# Output of a DFT surrogate for materials that may not exist (not first-principles results)

With ML-r²SCAN+rVV10, we obtain for ruthenium diarsenide (RuAs2) in Pnnm, #58 a shear elastic modulus of 123 GPa.
With ML-r²SCAN+U, we obtain for CrLi2NaO4 in I-42m, #121 a shear elastic modulus of 30.6 GPa.
Calculations on LiCu3Re2I12 in Pmm2 with ML-r²SCAN+rVV10 yield a shear elastic modulus of 7.5 GPa.
Calculations on AlZrRhTi in I-4m2, #119 with ML-DFT (r2SCAN) yield a shear elastic modulus of 47.9 GPa.
Calculations on Cu4RhHf in F-43m, #216 with ML-DFT (r2SCAN) yield a shear elastic modulus of 72 GPa.
With ML-DFT (r2SCAN), we obtain for ordered Cs0.875Na0.125Si in R3, #146 a shear elastic modulus of 5.8 GPa.
Calculations on Ir4Co2Ga15Ba3 in Immm, #71 with ML-DFT (r2SCAN) yield a shear elastic modulus of 46.0 GPa.
With ML-DFT (r2SCAN), we obtain for InSr4O5 in I4, #79 a shear elastic modulus of 48.5 GPa.